Estimates from a network trained on simulations for real and hypothetical materials

formula	space group	functional	pressure coefficient of the band gap dE_g/dP [meV/GPa]
K2Te2	P-62m	ML-r²SCAN+rVV10	-37
Ba6V2W3F32	C2/c	ML-r²SCAN+U+rVV10	-9
K2Pt(OH)6	P-3	ML-r²SCAN+rVV10	5
Mg4Ti2NbO10	P1	ML-r²SCAN	-10
La3MgGaSe7	P321	ML-r²SCAN+rVV10	-25
Sr3Zr2O6	R-3c	ML-r²SCAN+U	-1
SrH4N4O6	C2/c	ML-r²SCAN	-47
Y3OsO7	C222_1	ML-r²SCAN	-5